Rb2PbSe3 in I212121 | ML-r2SCAN+rVV10 | shear modulus: 7.3 GPa
C₃₂H₃₆N₈O₂Tl₂ in P1̄ | ML-r2SCAN+rVV10 | shear modulus: 5.0 GPa